ML estimates

[ML-HSE06] LaTa3O9 (Pnma), Ti on Ta's site (remark: further charges may be stable): (0/-) CTL above the VBM = 0.66 eV
[ML-r2SCAN+U] BaLa15Ni8O32 (No. 1): predicted band gap E_g = 0.32 eV
[ML-r2SCAN] amorphous 74Ga2O3–16Al2O3–10La2O3 (mol%) (remark: a learned potential made the glass): predicted gap with tail states = 3.42 eV
[ML-r2SCAN+rVV10 with HSE06 band edges] Fd-3m Si(100) on P-4m2 InGaP2(001) [zincblende (100)], fit 2: valence band offset E_v(film) − E_v(substrate) = 0.33 eV